ML estimates for known or invented materials (not calculations).

| compound | symmetry | functional | result |
|---|---|---|---|
| orthorhombic Sr₂TaN₃ | #36 | ML-r²SCAN | hydrostatic bulk modulus 85 GPa |
| hexagonal Ca₂Cu₂S₃ | #194 | ML-r2SCAN+rVV10 | Poisson ratio 0.273 |
| PtSnSe | Pca21 | ML-r2SCAN shifted to the HSE06 gap | birefringence at long wavelengths 0.041 |
| monoclinic Ca₂NbMoO₆ | #12 | ML-r2SCAN+U | predicted gap slope with log volume 2.45 eV |
| monoclinic ordered Bi₂Te₂.₅Se₀.₅ | #8 | ML-r2SCAN+SOC | conduction spin splitting coefficient α 1.0947 eV Å |
| hexagonal Ir₂Si₃ | #194 | ML-r²SCAN | reflectance (dip in reflectance) 38.9 % |
| Gd3Si4TeSe9S | P-1 | ML-r2SCAN shifted to the HSE06 gap+SOC | onset of direct absorption at 10 per μm 2.78 eV |
| As2OSe2 | P-1 | ML-r2SCAN+rVV10 | transverse sound speed 1.72 km/s |